Values estimated by a neural network for real and hypothetical materials:

Calculations on 57Sc₂O₃–43Nb₂O₅ glass (mol%) with ML-r²SCAN (remark: a learned potential made the glass) yield a dielectric constant κ (static) of 23.0.

With ML-r²SCAN, we obtain for 38.9B₂O₃–61.1GeO₂ glass (mol%) (remark: a learned potential made the glass) a dielectric constant κ (static) of 4.43.

Calculations on 59ZrO₂–22TeO₂–19ZnO glass (mol%) with ML-r²SCAN (remark: a learned potential made the glass) yield a dielectric constant κ (static) of 20.1.

Calculations on Pb₄₇S₃₀Te₂₃ glass with ML-r²SCAN (remark: a learned potential made the glass) yield a dielectric constant κ (static) of 30.0.

With ML-r²SCAN, we obtain for Si₅₂H₄₁N₇ glass (ρ = 1.827 g/cm³) (remark: a learned potential made the glass) a dielectric constant κ (static) of 8.8.

With ML-r²SCAN, we obtain for Mg₃₀Ga₂₅As₄₅ glass (remark: a learned potential made the glass) a dielectric constant κ (static) of 15.8.

Calculations on Lu₆₅N₂₉O₆ glass (ρ = 2.488 g/cm³) with ML-r²SCAN (remark: a learned potential made the glass) yield a dielectric constant κ (static) of 15.6.

Calculations on 91.3HfO₂–6.5Ta₂O₅–2.2Nb₂O₅ glass (mol%) with ML-r²SCAN (remark: a learned potential made the glass) yield a dielectric constant κ (static) of 19.5.

Calculations on amorphous Ga62Ge32Si6 oxide with ML-r²SCAN (remark: a learned potential made the glass) yield a dielectric constant κ (static) of 9.6.

With ML-r²SCAN, we obtain for amorphous Pt83Y17 oxynitride with 54% N (remark: a learned potential made the glass) a dielectric constant κ (static) of 18.5.

Calculations on amorphous Hf67Si33 oxynitride with 12% N with ML-r²SCAN (remark: a learned potential made the glass) yield a dielectric constant κ (static) of 13.9.

With ML-r²SCAN, we obtain for amorphous Zr60Hf32Si8 oxide (remark: a learned potential made the glass) a dielectric constant κ (static) of 20.5.

With ML-r²SCAN, we obtain for 77SiO₂–14.9B₂O₃–8HfO₂ glass (mol%) (remark: a learned potential made the glass) a dielectric constant κ (static) of 4.20.

With ML-r²SCAN, we obtain for amorphous Al55K21Sr14Zn10 oxide (remark: a learned potential made the glass) a dielectric constant κ (static) of 8.7.

With ML-r²SCAN, we obtain for amorphous In73Ta27 oxide (remark: a learned potential made the glass) a dielectric constant κ (static) of 18.0.

Calculations on 67La₂O₃–14Y₂O₃–12P₂O₅–7B₂O₃ glass (mol%) with ML-r²SCAN (remark: a learned potential made the glass) yield a dielectric constant κ (static) of 21.1.